According to ML-r²SCAN, Hg2TiGeO6 (Fm-3m, #225) has a r2SCAN electronic dielectric constant of 6.77.
According to an ML model of the study of adsorption in HSE06 (starting from r2SCAN's structures), the (120) surface of BiCdO2Br (P21/m) has a fluorine adsorption energy calculated with the HSE06 hybrid functional of 1.57 eV.
According to ML-r²SCAN, Mg3Zr6Zn4B2Rh5 (Immm, #71) has a shear modulus G of 53 GPa.
At the ML-HSE level, Cs24In7RuO28 (P1, #1) shows an estimated bandgap of 2.26 eV.